Surrogate-model predictions

- Im-3m Li (111) grown on Pm-3n Nb3Pt (111): estimated r2SCAN+rVV10 ideal work of separation (W_sep) 2.5 J m-2
- P4_12_12 Ti5Si4 (101) grown on I4/mcm Zr2Si (001): estimated r2SCAN+rVV10 ideal work of separation (W_sep) 4.1 J m-2